Estimates for ideal, clean interfaces

orthorhombic Pd<sub>2</sub>B(110) on tetragonal Nb<sub>4</sub>O<sub>5</sub>(100) / ML-r2SCAN+rVV10 / work of separation: 3.03 J/m²
Pm-3m LaCd(100) on Pnma Ru2Si(001) / ML-r2SCAN+rVV10 / work of separation: 3.74 J/m²
cubic ZrRu(110) on monoclinic Y<sub>2</sub>GeO<sub>5</sub>(20-1) / ML-r2SCAN+rVV10 (remark: this method failed a lab check: work of separation) / work of separation: 2.31 J/m²
tetragonal Pt<sub>2</sub>Si(100) on cubic SrMg(111) / ML-r2SCAN+rVV10 / work of separation: 2.84 J/m²
I41/amd Mg2NF(001) on Pm-3m CsPbBr3(100) / ML-r2SCAN+rVV10 / work of separation: 0.69 J/m²
R-3m CuAlO2(01-12) on R-3m KLuS2(0001) / ML-r2SCAN+rVV10 / work of separation: 0.38 J/m²
cubic YbPd(110) on monoclinic InTaO<sub>4</sub>(010) / ML-r2SCAN+rVV10 (remark: this method failed a lab check: work of separation) / work of separation: 2.13 J/m²
TiAl(101) on orthorhombic perovskite-structured LaInO<sub>3</sub>(010) / ML-r2SCAN+rVV10 (remark: this method failed a lab check: a work of adhesion's change between two substrates) / work of separation: 3.27 J/m²
rhombohedral LaCuO<sub>3</sub>(11-20) on tetragonal CuBSe<sub>2</sub>(101) / ML-r2SCAN+rVV10 (remark: this method failed a lab check: work of separation) / work of separation: 1.42 J/m²
rhombohedral Bi<sub>4</sub>Se<sub>3</sub>(0001) on orthorhombic V<sub>3</sub>B<sub>4</sub>(001) / ML-r2SCAN+rVV10 / work of separation: 2.19 J/m²
cubic ZrN(100) on cubic TiRe(100) / ML-r2SCAN+rVV10 / work of separation: 6.36 J/m²
cubic Ra(110) on orthorhombic CaPtO<sub>3</sub>(110) / ML-r2SCAN+rVV10 (remark: this method failed a lab check: work of separation) / work of separation: 3.74 J/m²
tetragonal In(101) on cubic LaSn<sub>3</sub>(100) / ML-r2SCAN+rVV10 / work of separation: 1.25 J/m²
hexagonal Ti<sub>2</sub>GaC(10-10) on tetragonal FePd(101) / ML-r2SCAN+rVV10 / work of separation: 2.41 J/m²
Fd-3m LaPt2(111) on P63/mmc La(0001) / ML-r2SCAN+rVV10 / work of separation: 2.56 J/m²
cubic YPt<sub>3</sub>(110) on monoclinic Ba<sub>2</sub>ZnO<sub>3</sub>(010) / ML-r2SCAN+rVV10 (remark: this method failed a lab check: work of separation) / work of separation: 1.11 J/m²
hexagonal NiSb(10-11) on cubic Ir(110) / ML-r2SCAN+rVV10 / work of separation: 4.04 J/m²
tetragonal Ta<sub>2</sub>Si(112) on hexagonal BaAl<sub>2</sub>O<sub>4</sub>(10-10) / ML-r2SCAN+rVV10 (remark: this method failed a lab check: work of separation) / work of separation: 2.52 J/m²
tetragonal MoSi<sub>2</sub>(001) on cubic PdGa(100) / ML-r2SCAN+rVV10 / work of separation: 2.57 J/m²
cubic LaTe(100) on orthorhombic Te<sub>2</sub>SO<sub>7</sub>(010) / ML-r2SCAN+rVV10 (remark: this method failed a lab check: work of separation) / work of separation: 0.65 J/m²
Fm-3m NbC(100) on P63/mmc Cd(10-11) / ML-r2SCAN+rVV10 / work of separation: 1.29 J/m²
tetragonal Zr<sub>3</sub>Te(100) on tetragonal PrOCl(001) / ML-r2SCAN+rVV10 (remark: this method failed a lab check: work of separation) / work of separation: 0.77 J/m²
tetragonal TiAl<sub>3</sub>(101) on hexagonal Ni<sub>3</sub>N(11-21) / ML-r2SCAN+rVV10 / work of separation: 4.02 J/m²
orthorhombic V<sub>2</sub>B<sub>3</sub>(111) on cubic BaF<sub>2</sub>(111) / ML-r2SCAN+rVV10 (remark: this method failed a lab check: work of separation) / work of separation: 0.75 J/m²